monolayer BiOCl on ZrC(100) by ML-r2SCAN+rVV10 -> unrelaxed work of separation 0.39 J/m²